Machine-learning estimates, not calculations

## ordered Hf0.5Zr0.5O2 in #7, aluminum–beryllium complex (AlHf–BeZr), ordered alloy structure
ML-estimated DFT-HSE06 results
remark: shallow levels aren't counted
E(+1/0) - E_VBM: 0.88 eV

## beta-gallium oxide, molybdenum–gallium complex (Mo_Ga–Ga_i)
estimated DFT-HSE06 results
remark: shallow levels aren't counted
E(+4/+3) - E_VBM: 1.75 eV

## monoclinic hafnium oxide, nickel–vacancy complex (NiHf–VO)
estimated DFT-HSE06 results
remark: shallow levels aren't counted
E(+1/0) - E_VBM: 1.16 eV

## hexagonal gallium nitride, sulfur–vacancy complex (SN–VGa)
ML-predicted DFT-HSE06 results
remark: shallow levels aren't counted
E(−1/−2) - E_VBM: 1.89 eV

## alpha-alumina, lithium–tin complex (LiAl–SnAl)
ML-predicted DFT-HSE06 results
remark: shallow levels aren't counted
E(0/−1) - E_VBM: 1.07 eV

## argutite (germanium dioxide), copper–titanium complex (CuGe–TiGe)
ML-predicted DFT-HSE06 results
remark: shallow levels aren't counted
E(−2/−3) - E_VBM: 2.29 eV

## quartz (silica) in #154, calcium–nitrogen complex (Ca_Si–N_i)
estimated DFT-HSE06 results
remark: shallow levels aren't counted
E(−2/−3) - E_VBM: 5.88 eV

## rutile (titanium dioxide), germanium–vacancy complex (GeTi–VO)
surrogate DFT-HSE06 results
remark: shallow levels aren't counted
E(+2/+1) - E_VBM: 3.09 eV